Formula; Method; φBn [eV]
CuZn (110)–BeO (11−20) interface; ML-r2SCAN+rVV10 with HSE06 band edges; 5.1